Calculated results with some random noise added

Calculations on the F_O-Ti_Hf complex in polar orthorhombic HfO2 with approximate HSE06 yield a transition level above valence band (+1/0) of 3.04 eV.